Machine-learning estimates, not calculations

SiC, interstitial Co atom in the +3 charge state, 4H by ML-predicted r2SCAN -> rate-limiting migration barrier 3.14 eV
HfO2, interstitial In atoms, q = +1, monoclinic by ML-HSE06 -> kinetic barrier to long-range diffusion 2.18 eV